Output of a DFT surrogate for possibly hypothetical materials.

Q: What does ML-r2SCAN with HSE06 band edges give for Oᵢ in RbNb₃O₈ (Cmcm, No. 63) (remark: further charges may be stable)?
A: The ε(+/0) − Ev is 1.60 eV.